Surrogate-model predictions

ML-estimated DFT-HSE06 run on monoclinic ZrO2 (space group P2_1/c), P_Zr–Cl_i complex (remark: shallow levels aren't counted) finished: (0/2−) transition level above the valence band = 4.33 eV
ML-DFT-HSE06 run on wurtzite AlN, S_N–Na_i complex finished: complex binding energy (S_N^{0} + Na_i^{+} -> (S_N–Na_i)^{+}, positive means attraction) = 0.22 eV
ML-estimated DFT-HSE06 run on wurtzite GaN (space group P63mc), Mg on Ga's site next to Mo on Ga's site finished: complex binding energy (Mg_Ga^{-} + Mo_Ga^{0} -> (Mg_Ga–Mo_Ga)^{-}, positive means attraction) = 0.09 eV
ML-predicted DFT-HSE06 run on Si2N2O (space group Cmc21), Te on O's site next to a vacancy of N finished: complex binding energy (Te_O^{0} + Va_N^{0} -> (Te_O–Va_N)^{0}, positive means attraction) = 1.49 eV
surrogate DFT-HSE06 run on HfO2 (space group Pca2_1), Li_Hf–Y_Hf complex finished: complex binding energy (Li_Hf^{+} + Y_Hf^{-} -> (Li_Hf–Y_Hf)^{0}, positive means attraction) = 1.01 eV
ML-estimated DFT-HSE06 run on diamond cubic Si, As_Si–Pd_Si complex finished: complex binding energy (As_Si^{+} + Pd_Si^{-} + e⁻ -> (As_Si–Pd_Si)^{-}, positive means attraction) = 0.89 eV
ML-DFT-HSE06 run on cubic GaAs, F_As–Ga_As complex finished: complex binding energy (F_As^{2+} + Ga_As^{2-} -> (F_As–Ga_As)^{0}, positive means attraction) = 1.41 eV
ML-DFT-r2SCAN run on 4H-SiC, manganese diffusing interstitially, q = +1 finished: migration barrier = 3.34 eV